Using CoO6SbW? Its ML-estimated dielectric constant is 24.2. Using MnNiAs2O7? Its ML-estimated dielectric constant is 9.2.